Q: What does ML-DFT (r2SCAN) give for the (111) surface plane of tetragonal Ba₁₆Rb₈Y₇AlO₃₂ in I4/mmm, no. 139?
A: The surface energy is 0.65 J/m².

Task: estimate the ML-DFT (r2SCAN) result for amorphous Se79Mg21 oxide (remark: a learned potential made the glass).
Answer: E_form -1.71 eV atom⁻¹

Task: estimate the ML-DFT (r2SCAN) result for Cd2In2Te5 in C2.
Answer: ε_∞ (r2SCAN) 8.2

Task: estimate the ML-r²SCAN+U result for triclinic MgMn₂NbSiO₈ in P1̄, no. 2.
Answer: electron effective mass m* 4.6 mₑ